Estimated by a model fitted to DFT

formula  theory  remark  ideal work of separation [J m-2]
P-62m TaN(11-20) on I4/mcm Zr2Si(001)  estimated r2SCAN+rVV10  -  4.52
Pm-3m TiRu(111) on Fm-3m Li2Se(111)  estimated r2SCAN+rVV10  this method failed a lab check: work of separation  1.85